Rough figures, taken from calculations and perturbed at random

We ran approximate HSE06 on a complex of S at a site normally held by O and Sc on the Hf sublattice at nearest-neighbour separation in monoclinic HfO2 (space group P21/c) (remark: a level of S_O–Sc_Hf may be missing) and found that its equilibrium binding energy at mid-gap is 0.64 eV.